IrCuMg3CaO9 (P2_1/c, No. 14), at T = 300 K by ML-r²SCAN => k_L (no isotope scattering) 4.3 W/mK
a-SiAsTeSe (atomic ratio Si:As:Te:Se = 18:13:28:41) by ML-r²SCAN+D3 (remark: a learned potential made the glass) => predicted gap without tail states 1.55 eV
Ru(0001) on AlF3(01−12) (rhombohedral trifluoride structure) by ML-r²SCAN+rVV10 with HSE06 band edges => electron Schottky barrier 2.34 eV
Hf15N16 (R3m, No. 160) by ML-r²SCAN => predicted band gap 0.00 eV
zinc(0001) on a beryllium oxide (11−20) substrate by ML-r²SCAN+rVV10 (remark: this method failed a lab check) => separation work 0.40 J/m^2
Pd2Ca3(11-20) surface (P-3m1, No. 164) by ML-r²SCAN => surface energy 0.68 J/m^2
TiBiCaS5 (P2_1/c, No. 14) by ML-r²SCAN => predicted band gap 0.84 eV
gallium(010) contact to 1L antimonene by ML-r²SCAN+rVV10 with HSE06 band edges (remark: this method failed a lab check) => electron Schottky barrier 0.78 eV
Co2YSiN (P4mm, No. 99) by ML-r²SCAN => plasma frequency 3.27 eV
bismuth (R-3m, No. 166), dilute Al impurity by ML-r²SCAN+rVV10 => solution energy E_sol (elemental solute reference) 0.83 eV
Hf3CeSr4P8 (R-3m, No. 166) by ML-r²SCAN+rVV10 => ΔH_f -1.44 eV/atom
IrCo4Hf(331) surface (F-43m, No. 216) by ML-r²SCAN => surface energy 2.58 J/m^2
amorphous Si76Mg20La4 oxynitride with 51% N by ML-r²SCAN with HSE06's shift (remark: a learned potential made the glass; this method failed a lab check) => predicted optical gap E_opt from Tauc extrapolation 5.13 eV
LaAu6Ga4 (P-6m2) by ML-r²SCAN => plasma frequency 4.83 eV
Y6SiTe2Se3 (C2/m, No. 12) by ML-HSE => predicted band gap 0.00 eV
MoTa7Si16(101) surface (I4/mmm, No. 139) by ML-RPBE => RPBE adsorption energy of N -0.83 eV
zirconium dialuminide(10-12) surface (P6_3/mmc, No. 194) by ML-r²SCAN => work function Φ 3.95 eV
Ti3HfO8 (C222, No. 21), titanium antisite on the hafnium site by ML-DD-RSH-CAM (remark: further charges may be stable) => transition level ε(0/-) measured from the VBM 4.44 eV
ThCsS2Cl (P2_1/m, No. 11) by ML-r²SCAN+rVV10 => predicted band gap 3.38 eV
BaMgPbSi3O9 (P-1) by ML-r²SCAN => G 34.7 GPa
a-AsSbTeSe (atomic ratio As:Sb:Te:Se = 40:7:20:33) by ML-r²SCAN+D3 (remark: a learned potential made the glass) => E_form 0.02 eV/atom
Ru2AsP3(001) surface (Pm, No. 6), from the bulk band edges by ML-HSE => ionization energy 5.31 eV
WTa on top of a-Al2O3 by ML-r²SCAN (remark: a learned potential made the glass) => work per unit area to separate the interface without relaxation 2.93 J/m^2
PbCsAs (R3m, No. 160) by ML-HSE => predicted band gap 0.75 eV
cubic iridium(100) with an α-MoB(001) overlayer by ML-r²SCAN+rVV10 (remark: this method failed a lab check) => ideal work of separation (W_sep) 5.60 J/m^2
a-Ta16.9Bi16.3O66.8 by ML-r²SCAN with HSE06's shift (remark: a learned potential made the glass; this method failed a lab check) => predicted optical gap E_opt from Tauc extrapolation 3.98 eV
Ag2GeTe3 (Cmc2_1, No. 36) by ML-G0W0 with spin-orbit coupling => predicted band gap 0.54 eV
Sn2ZnMn6Ca3F24 (P1, No. 1) by ML-r²SCAN => G 19.9 GPa
UMgSr2O6(011) surface (P2_1/c, No. 14) by ML-r²SCAN => surface energy 1.15 J/m^2
RaAs2O6(021) surface (C2/c, No. 15), from the bulk band edges by ML-r²SCAN => ionization energy 7.38 eV
Sr3Th3Al4B2O18 (P-1), (110) surface by ML-r²SCAN => surface energy 1.29 J/m^2
SrxCa1−xTiO3 (x = 0.5)/barium titanate heterojunction, strained to LSAT (001) by an ML model of a dielectric-dependent hybrid with spin–orbit coupling (remark: this method failed a lab check) => CBO (second layer relative to the first layer) -0.26 eV